formula	space group	system	theory	remark	result
ScZn/GaN (000-1) interface	-	-	ML-DFT-r2SCAN	-	interface energy -0.2 J/m²
Ni3B/GaP (110) interface	-	-	ML-DFT-r2SCAN	-	interface energy 0.8 J/m²
In0.125Al0.1875Ga0.6875As/In0.8125Al0.1875As0.6875P0.3125 on GaAs(001)	-	-	ML-HSE06 + spin-orbit coupling	this method failed a lab check	electron barrier from the first layer into the second -0.2 eV
SrAg2GaF8	P2/m	-	ML-DFT-r2SCAN	-	predicted band gap 0.0 eV
C4H5N3	C2/c	-	ML-r2SCAN+rVV10	-	hole mass 5 m_e
LiHgCl3	Cmc21	at 300 K	ML-r2SCAN+rVV10	-	isotopically pure lattice thermal conductivity 0.7 W/(m K)
K2ScGeSe5(100) surface	Cmc2_1	-	ML-r2SCAN+rVV10	-	surface energy 0.4 J/m2
ZnSr/amorphous HfSiO4	-	-	ML-DFT-r2SCAN	a learned potential made the glass; this method failed a lab check	effective work function 3.7 eV
Ti2V2AgAs8	Pmmm	-	ML-DFT-HSE06	-	predicted band gap 0.0 eV
Hf2N2Po(0001) surface	P6_3/mmc	-	ML-DFT-r2SCAN	-	work function 4.5 eV
amorphous Ba50Si33Ta17 oxynitride with 23% N	-	-	an ML model of a learned potential	-	density 4.9 g/cm³
YAg10Al2	Fmmm	-	ML-DFT-r2SCAN	-	phonon-limited resistivity at 300 K 16 μΩ cm
Sn3GeSe4	Pm	-	ML-r2SCAN+rVV10	-	mean electron mass 0.27 m_e
BaSr2MnScO2N(001) surface	P4/nmm	-	ML-r2SCAN+rVV10	-	work function 2.3 eV
non-crystalline FeCoLaP (atomic ratio Fe:Co:La:P = 36:30:18:16)	-	-	ML-DFT-r2SCAN	a learned potential made the glass; the modulus is about 15% above a fully relaxed glass's	Young's modulus 88 GPa
AsTeSe glass (atomic ratio As:Te:Se = 44:23:33)	-	-	ML-r2SCAN+rVV10	a learned potential made the glass	Young's modulus 17 GPa
Hf12ScN7	R-3	(10-11) surface	ML-DFT-r2SCAN	-	surface energy 2.2 J/m2
Y2In/AlN (10-10) interface	-	-	ML-r2SCAN with HSE06 band edges	this method failed a lab check	electron barrier 2.5 eV
Ba3Ta2Ti3Ag14S21	P-1	-	ML-r2SCAN+rVV10	without LO-TO splitting	top optical phonon 443 cm-1
Pt5Ga3/AlN (000-1) interface	-	-	ML-r2SCAN with HSE06 band edges	this method failed a lab check	electron barrier 3.0 eV
Cs2PtHg	Cmcm	-	ML-DFT-r2SCAN	-	shear modulus 6 GPa
P63/mmc InGaO3(11-20) on P-6m2 GaSe(0001)	-	-	ML-r2SCAN+rVV10 with HSE06 band edges	-	valence offset (film less substrate) -1.3 eV
CsGdS2	R-3m	(0001) surface, from the bulk band edges	ML-r2SCAN+rVV10	-	ionization energy 1.9 eV
hexagonal La (0001)/monoclinic Pb2O3 (10-2)	-	-	ML-r2SCAN+rVV10	this method failed a lab check	work of separation 4.9 J/m²
In11Sb3O24	P1	-	ML-DFT-r2SCAN	-	mean electron mass 0.23 m_e
MgGeSb2	I-42d	Sc on Ge's site, in the growth that favours it most	ML-r2SCAN with HSE06 band edges	further charges may be stable	formation energy with Fermi level in mid gap 1.5 eV
δ-NbN (100)/cubic MgRh2O4 (100)	-	-	ML-r2SCAN+rVV10 with HSE06 band edges	this method failed a lab check	electron barrier 1.7 eV
NaTaO3/Ba0.5Sr0.5Zr0.25Ti0.75O3 heterojunction (substrate: KNbO3(001))	-	-	an ML model of a dielectric-dependent hybrid + spin-orbit coupling	this method failed a lab check	hole barrier from the first layer into the second -0.2 eV
Li3V7Ni3P7O36	P-1	-	ML-r2SCAN+U	-	shear modulus 66 GPa
Sr8Cd3H4Cl4F18	P1	-	ML-r2SCAN+rVV10	-	mean electron mass 1.1 m_e
Si33.9La1.4O54.4N10.4 glass	-	-	ML-DFT-r2SCAN	a learned potential made the glass	formation energy -2.6 eV/atom
NaB2VO6	P2_1/c	-	ML-DFT-HSE06	-	electronic permittivity 3.3